| Compound | Space group | Method | Remark | Result |
|---|---|---|---|---|
| monoclinic Cd2As2O7 (cadmium diarsenate) | C2/m | ML-PBE0 | without LO-TO splitting | maximum zone-center phonon frequency (no LO-TO splitting) 960 cm^-1 |
| amorphous Ag68Ba24Ta8 oxide | - | ML-r2SCAN+rVV10 | a learned potential made the glass | ρ 7.07 g/cm^3 |
| monoclinic DyScSe3(31-2) | C2/c | ML-r2SCAN | 4f levels left out | VBM depth below vacuum 5.74 eV |
| glassy Zr51Te49 | - | ML-r2SCAN+rVV10 | a learned potential made the glass | ρ 6.22 g/cm^3 |
| AuPb2 deposited on 3C-SiC(110) | - | ML-r2SCAN | - | areal energy density of the interface 2.26 J/m² |
| glassy 34.2La2O3-65.8SrO (mol%) | - | ML-r2SCAN | a learned potential made the glass | zero-frequency dielectric constant 19.0 |
| crystalline HfW on amorphous HfO2, with 2 interfacial O atoms per nm² | - | ML-r2SCAN | a learned potential made the glass; this method failed a lab check | Φ_m,eff 3.72 eV |
| orthorhombic La3Hf2Ga3Si14(110) | Cmcm | ML-r2SCAN | - | WF 4.03 eV |
| monoclinic In2AlN3(010) | Cm | ML-r2SCAN | - | VBM depth below vacuum 5.34 eV |
| trigonal PdScIrC6 | P-31c | ML-r2SCAN | - | estimated band-gap energy 0.00 eV |
| glassy Sc0.62Si0.38O1.229N0.307 | - | ML-r2SCAN | a learned potential made the glass | formation energy per atom -2.95 eV atom⁻¹ |
| amorphous Ta52Si43Al5 oxide | - | an ML model of a learned potential | - | ρ 4.63 g/cm^3 |
| tetragonal Rb2KPdF6 | I4/mmm | ML-r2SCAN | - | CBM effective mass 4.1 m0 |
| rhombohedral Li2UF6 | R-3m | ML-r2SCAN+U | - | effective mass of holes 27.5 m0 |
| FeB4 deposited on Si(110), with segregated C | - | ML-r2SCAN with HSE06 band edges | this method failed a lab check | Schottky barrier to the conduction band 0.49 eV |
| MgGa2Cu12Rh21 | P42/mnm | ML-r2SCAN | - | ħω_p 3.73 eV |